Estimated by a model fitted to DFT

[estimated DFT (r2SCAN)] polar orthorhombic HfO₂, diffusion of interstitial vanadium, triply positive: migration barrier = 2.58 eV
[estimated hybrid DFT (HSE06)] 4H-SiC, oxygen–manganese defect pair (Oᵢ–Mn_Si): binding energy E_b for p-type limit, E_F = E_v (positive = bound) = 0.73 eV